Calculated results with some random noise added

4H-SiC in P63mc, Mg on Si's site next to Ti on Si's site / approximate HSE06 / E_CBM - E(0/+): 2.61 eV
sapphire (Al2O3), C on the O site neighboring Ca on the Al site / approximate HSE06 / E_CBM - E(2-/-): 3.83 eV